Calculated results with some random noise added

Compound; Symmetry; Case; Method; Result
w-AlN; -; N_i center; approximate DFT-HSE06; (0/-) level relative to the valence band maximum 2.59 eV
monoclinic ordered Hf0.5Zr0.5O2; Pc, No. 7; Al_Zr–La_Hf center, an ordered alloy; approximate DFT-HSE06; binding energy of the complex (Al_Zr^- + La_Hf^- -> (Al_Zr–La_Hf)^2-, > 0 is attractive) -0.13 eV